Estimated by a model fitted to DFT

{"compound": "Pm-3m BaMoO3 (100)/Fm-3m Au (100)", "method": "surrogate r2SCAN+rVV10", "work of separation [J/m²]": 1.6}